| Formula | Symmetry | System | Theory | Remark | Result |
|---|---|---|---|---|---|
| MoS2 monolayer contacted by Pt3Sn(111) | - | - | ML-r2SCAN+rVV10 | - | unrelaxed W_sep 0.9 J/m^2 |
| SiC | P63mc, No. 186 | substitutional phosphorus impurity at the silicon site (PSi) | ML-HSE | further charges may be stable | charge-state transition level (+1/0) referenced to the VBM 3.0 eV |
| BaZnSbTe4 | P2/c, No. 13 | - | ML-r²SCAN | - | formation energy -0.7 eV atom⁻¹ |
| YMgGa | Pnma, No. 62 | (210) surface | ML-r²SCAN | - | E_surf 1.1 J/m^2 |
| orthorhombic AlGaN2(010) [wurtzite (10-10)]/trigonal La2O3(0001) interface | - | - | ML-r2SCAN+rVV10 | this method failed a lab check | work of separation 1.7 J/m^2 |
| V2Te2O9 | Cc, No. 9 | substitutional chlorine impurity at the oxygen site (Cl_O) | ML-HSE | further charges may be stable | acceptor ionization energy (0/-1) 2.9 eV |
| CaCoP | P213 | (100) surface | an ML model of the study of adsorption in HSE06 (starting from r2SCAN's structures) | - | energy of sulfur adsorption with the Heyd–Scuseria–Ernzerhof (HSE06) functional -2.3 eV |
| MnPd3B | Pm-3m, No. 221 | (100) surface | ML-r²SCAN | - | workfunction 4.5 eV |
| amorphous Al54Zr20Ti17Ta9 oxide | - | - | ML-r2SCAN+rVV10 | a learned potential made the glass | density 4.5 g/cm^3 |
| Ni2Si on InGaP2(001) | - | - | ML-r²SCAN | - | interfacial energy per unit area (γ_int) 1.2 J/m^2 |
| Sr2InNbO6 | R-3, No. 148 | - | ML-HSE | - | predicted band-gap energy 5.3 eV |
| amorphous Se82Al9Y9 oxynitride with 38% N | - | - | ML-r²SCAN | a learned potential made the glass | predicted band gap (tail states included) 2.3 eV |